Estimated by a model fitted to DFT

With ML-predicted HSE06, we obtain for a nearest-neighbor pair of a vacancy on the In site and Cd substituting for In in crystalline InGaZnO4, with Ga and Zn ordered in rows a binding energy for Cd_In(0) + v_In(0) → Cd_In–v_In(0) of 0.83 eV.